According to ML-r2SCAN, Ho2CoC4 (space group Ibam) (remark: 4f levels left out) has a predicted bandgap of 0.00 eV.
At the ML-PBEsol level, a (110)-oriented surface of tetragonal Ga2TaLi (space group P4/mmm, #123) shows an E_vac − EF of 3.74 eV.